TbMg(100)/ZrN(100) by ML-r2SCAN+rVV10 (remark: this method failed a lab check) → work of separation 2.0 J/m²
FeCo(110)/CuInTe₂(110) by ML-r2SCAN+rVV10 (remark: this method failed a lab check) → work of separation 1.9 J/m²
Mo₃Si(110)/TaN(11-20) (P-6m2) by ML-r2SCAN+rVV10 (remark: this method failed a lab check) → work of separation 4.8 J/m²
Ni₂In₃(10-10)/Cd(0001) by ML-r2SCAN+rVV10 (remark: this method failed a lab check) → work of separation 1.6 J/m²
BaO(100)/NbAs(001) by ML-r2SCAN+rVV10 (remark: this method failed a lab check) → work of separation 1.8 J/m²
Zr₃Te(101)/Cu(100) by ML-r2SCAN+rVV10 (remark: this method failed a lab check) → work of separation 2.9 J/m²
Ca₃Ti₂O₇(100)/WC(10-11), fit 4 by ML-r2SCAN+rVV10 (remark: this method failed a lab check) → work of separation 2.2 J/m²
Fm-3m NbN(100) on P63/mmc SrIn2P2(0001) by ML-r2SCAN+rVV10 (remark: this method failed a lab check) → work of separation 1.4 J/m²
NiMnSb(110)/ZrCoBi(110) by ML-r2SCAN+rVV10 (remark: this method failed a lab check) → work of separation 3.0 J/m²
Fm-3m SrS(100) on Pnma SnS(100) by ML-r2SCAN+rVV10 (remark: this method failed a lab check) → work of separation 0.5 J/m²
Pd₄Se(100)/Ta₂C(0001) by ML-r2SCAN+rVV10 (remark: this method failed a lab check) → work of separation 5.2 J/m²
Cu₂GeS₃(010)/ferroelectric orthorhombic ZrO₂(110) by ML-r2SCAN+rVV10 (remark: this method failed a lab check) → work of separation 1.4 J/m²